Surrogate-model predictions for known or invented materials (not first-principles results).

Calculations on glassy germanium magnesium zirconium oxide (Mg/(Ge+Mg+Zr) = 0.39, Zr/(Ge+Mg+Zr) = 0.11) with ML-r2SCAN+rVV10 (remark: a learned potential made the glass) yield a density of 4.21 g/cm³.

With ML-r2SCAN+rVV10, we obtain for glassy Ge–Sb–S (27 at.% Ge, 13 at.% Sb and 60 at.% S) (remark: a learned potential made the glass) a density of 3.38 g/cm³.

Calculations on glassy SiNbON (23 at.% Si, 11.8 at.% Nb, 44.3 at.% O and 20.9 at.% N) with ML-r2SCAN+rVV10 (remark: a learned potential made the glass) yield a density of 3.46 g/cm³.

With ML-r²SCAN, we obtain for melt-quenched amorphous Ni–Ta–P (75 at.% Ni, 11 at.% Ta and 14 at.% P) (remark: a learned potential made the glass) a density of 9.93 g/cm³.

Calculations on amorphous Si67Hf28La5 oxide with ML-r2SCAN+rVV10 (remark: a learned potential made the glass) yield a density of 4.19 g/cm³.

With ML-r2SCAN+rVV10, we obtain for glassy tellurium titanium lanthanum oxide (Ti/(Te+Ti+La) = 0.13, La/(Te+Ti+La) = 0.08) (remark: a learned potential made the glass) a density of 5.42 g/cm³.

Calculations on glassy Nb–Ga–Zr–Se (21 at.% Nb, 13 at.% Ga, 7 at.% Zr and 59 at.% Se) with ML-r2SCAN+rVV10 (remark: a learned potential made the glass) yield a density of 5.20 g/cm³.

With ML-r²SCAN, we obtain for melt-quenched amorphous Zr–Al (58 at.% Zr and 42 at.% Al) (remark: a learned potential made the glass) a density of 5.27 g/cm³.

With ML-r2SCAN+rVV10, we obtain for glassy Zn-Mg-O (cation ratio Zn:Mg = 85:15) (remark: a learned potential made the glass) a density of 5.11 g/cm³.

Calculations on glassy As–Te–Se (55 at.% As, 13 at.% Te and 32 at.% Se) with ML-r2SCAN+rVV10 (remark: a learned potential made the glass) yield a density of 4.72 g/cm³.

With ML-r2SCAN+rVV10, we obtain for glassy Mo–Ge–S (32 at.% Mo, 35 at.% Ge and 33 at.% S) (remark: a learned potential made the glass) a density of 5.76 g/cm³.

Calculations on glassy boron aluminum magnesium oxide (Al/(B+Al+Mg) = 0.28, Mg/(B+Al+Mg) = 0.1) with ML-r2SCAN+rVV10 (remark: a learned potential made the glass) yield a density of 2.30 g/cm³.